Formula & Space group & System & Theory & Remark & Result \\
\hline
ZnSnVF$_6$ & P$\bar{3}$1c & - & ML-HSE06 hybrid DFT & - & predicted band gap 2.75 eV \\
RaSrNBr & R$\bar{3}$m & (01$\bar{1}$8)-oriented surface & ML-r2SCAN+rVV10 & - & surface formation energy 0.44 J m⁻² \\
Cs$_5$SnBiAs$_2$ & P2$_1$/m & (012)-oriented surface & ML-r2SCAN meta-GGA & - & IP 1.83 eV \\
a-SiO$_2$/(Dy,Ge)O$_x$/a-HfO$_2$ (Dy:Ge = 75:25 in the interlayer) & - & - & ML-r2SCAN meta-GGA & a learned potential made the glass; this method failed a lab check; the HfO2 is largely crystalline & Vth change -0.312 V \\
Li$_4$Ca$_3$Ge$_2$N$_6$ & C2/m & (110)-oriented surface, from the bulk band edges & ML-r2SCAN meta-GGA & - & IP 3.19 eV \\
Li$_2$Pb$_3$PuS$_6$ & C2/m & (010)-oriented surface, from the bulk band edges & ML-HSE06 hybrid DFT & - & IP 5.27 eV \\
InAlN (6.25% In)/AlGaN (18.75% Al) heterojunction, pseudomorphic on Al$_{0.1875}$Ga$_{0.8125}$N(10$\bar{1}$0) & - & - & ML-HSE06+SOC & this method failed a lab check & conduction-band offset (second layer minus the first layer) -0.64 eV \\
CaMg$_2$Se$_2$S & Cmc2$_1$ & - & ML-r2SCAN meta-GGA & - & electronic part of the relative permittivity at the r²SCAN level 4.12 \\
CaMg2 on c-BN(001) & - & - & ML-r2SCAN with HSE06 band edges & this method failed a lab check & electron barrier height 3.16 eV \\
Rb$_2$Cd$_5$As$_4$ & Cmcm & - & ML-r2SCAN meta-GGA & - & directionally averaged lattice thermal conductivity κ$_l$ at 300 K for a monoisotopic composition (Peierls–Boltzmann equation, r2SCAN) 0.78 W/m·K \\
amorphous Zr$_{0.34}$In$_{0.24}$Zn$_{0.22}$Sn$_{0.2}$O$_x$ & - & - & ML-r2SCAN+rVV10 & a learned potential made the glass & ΔE$_{form}$ -2.44 eV atom⁻¹ \\
Ru(0001) on Ti-ended Ti$_2$AlC(0001) & - & - & ML-r2SCAN+rVV10 & this method failed a lab check & work of separation W$_{sep}$ 5.87 J m⁻² \\